Machine-learning estimates, not calculations

estimated hybrid DFT (HSE06) gives the complex formed by tin on the aluminum site and iodine on the nitrogen site in aluminum nitride an E_bind (positive if bound) for (I_N–Sn_Al) (q = -1) from I_N (q = 0) + Sn_Al (q = -1) of 1.06 eV.